| Compound | Symmetry | Case | Functional | Remark | Result |
|---|---|---|---|---|---|
| Cu1 Ge1 O16 Ti1 W6 | P-1 | - | ML-r²SCAN and HSE06 | - | electronic permittivity 7.07 |
| Fe(110) in contact with Li-terminated γ-LiAlO2-structured LiAlO2(101) | - | - | ML-r²SCAN+rVV10 with HSE06 band edges | - | electron barrier 2.19 eV |
| 4H-SiC(0001)–Ag3Sb interface | - | - | ML-r2SCAN meta-GGA | - | interface energy 1.80 J/m² |
| Ba1 O6 Sc1 Sr1 Ta1 | F-43m | - | ML-r2SCAN meta-GGA | without LO-TO splitting | top optical phonon 851 cm-1 |
| Ag2SiS3 | Cc | S on Si's site | ML-HSE06 hybrid DFT | further charges may be stable | transition level above valence band (0/-1) 1.01 eV |
| B5 Fe12 Si1 | P-6m2 | - | ML-r2SCAN meta-GGA | - | plasma frequency 3.03 eV |
| amorphous 52.7Ta2O5–32.1HfO2–15.3TiO2 (mol%) | - | - | ML-r²SCAN+rVV10 | a learned potential made the glass | formation energy -3.19 eV/atom |
| C1 O6 Si2 | Cmcm | P_C center | ML-r²SCAN with HSE06 band edges | further charges may be stable | transition level above valence band (0/-1) 4.76 eV |
| Lu2 P1 Se2 | R-3m | - | ML-vdW-DF-cx | - | energy of formation -1.50 eV/atom |
| Cu2 Mn9 N6 V1 (100) surface | Pm-3m | - | ML-r2SCAN meta-GGA | - | surface energy 1.26 J/m2 |
| LaAl0.25Sc0.75O3/PbHfO3 interface grown on SrSnO3(001) | - | - | an ML model of a dielectric-dependent hybrid + SOC | this method failed a lab check | electron barrier from the first layer into the second -2.06 eV |
| Be1 Ga1 P3 Si1 (001) surface | C2 | - | an ML model of the study of adsorption in HSE06+D4 (starting from r²SCAN's structures) | - | adsorption energy of CH3 by HSE06+D4 0.15 eV |
| YMg6Sc3CrIn | Pmmn | - | ML-r2SCAN meta-GGA | - | estimated band gap 0.00 eV |
| Ag1 In5 Se8 | P-42m | Cr_In center, in the growth that favours it most | ML-r²SCAN+rVV10 with HSE06 band edges | further charges may be stable | formation energy with Fermi level in mid gap 1.34 eV |
| Ba21Ca3Sb2As14P8 | P-62m | - | ML-r²SCAN+rVV10 | - | estimated band gap 0.55 eV |
| Ni2Pd4GaSn5 | Pmc21 | - | ML-r2SCAN meta-GGA | - | shear modulus 44.1 GPa |